ML estimates for real and hypothetical materials (not first-principles results)

[ML-r²SCAN] Li3Sr2AsO6 (space group P-1): distance to the next conduction band = 1.65 eV